Estimated by a model fitted to DFT

{"formula": "Al2O3", "case": "Ag interstitial [0], corundum", "xc": "ML-predicted HSE06", "migration barrier [eV]": 1.25}
{"formula": "zinc-blende ZnSe", "sg": "F-43m", "case": "As_Zn substitution paired with an extra, interstitial copper atom", "xc": "ML-estimated HSE06", "binding energy of the complex formed via As_Zn(-1) + Cu_i(+1) → As_Zn–Cu_i(0) [eV]": 0.95}
{"formula": "rutile TiO2", "sg": "P42/mnm", "case": "Ga_Ti-Cu_i pair", "xc": "surrogate HSE06", "complex binding energy, Ga_Ti(+1) + Cu_i(+2) → Ga_Ti–Cu_i(+3) [eV]": 0.36}
{"formula": "monoclinic HfO2", "case": "Ni on the Hf sublattice adjacent to the Y_Hf substitutional defect", "xc": "surrogate HSE06", "binding energy (positive if they attract) (between neutral defects) [eV]": 0.87}
{"formula": "rock-salt MgO", "case": "single Re atom replacing Mg directly beside a single Ga atom replacing Mg", "xc": "ML-predicted HSE06", "fixed-charge binding energy for Ga_Mg(-1) + Re_Mg(0) → Ga_Mg–Re_Mg(-1) [eV]": 0.74}
{"formula": "β-Ga2O3", "sg": "C2/m", "case": "one S atom in place of a host O atom and the O_i defect on neighbouring sites", "xc": "ML-HSE06", "energy released by the reaction S_O(+4) + O_i(0) → S_O–O_i(+4) [eV]": 2.26}
{"formula": "C-type Y2O3", "case": "extra F atom between lattice sites with one Be atom in an interstitial position as its nearest neighbour", "xc": "ML-predicted HSE06", "reaction energy gain for Be_i(0) + F_i(-1) → Be_i–F_i(-1) [eV]": 0.24}
{"formula": "monoclinic ZrO2", "case": "nearest-neighbour configuration of an interstitial Co atom and Sr at a site normally held by Zr", "xc": "surrogate HSE06", "pair binding energy (Sr_Zr(-2) + Co_i(+2) → Sr_Zr–Co_i(0)) [eV]": 1.15}
{"formula": "4H-SiC", "sg": "P63mc", "case": "nearest-neighbor pair of In on the Si site and Ag in place of one Si atom", "xc": "surrogate HSE06", "stabilization energy of the pair in Ag_Si(-1) + In_Si(-1) → Ag_Si–In_Si(-2) [eV]": -0.27}
{"formula": "α-quartz SiO2", "case": "single C atom replacing O paired with the Cr_i defect at nearest-neighbour distance", "xc": "ML-HSE06", "remark": "shallow levels aren't counted", "thermodynamic charge transition level (+2/+1) from the valence band [eV]": 1.62}
{"formula": "orthorhombic Si2N2O", "case": "F atom occupying a N site paired with a Sc atom occupying a Si site", "xc": "ML-HSE06", "pair binding energy at total charge -1 [eV]": 1.02}
{"formula": "rutile GeO2", "case": "interstitial Nb atom, q = +1", "xc": "surrogate r2SCAN", "rate-limiting migration barrier [eV]": 1.7}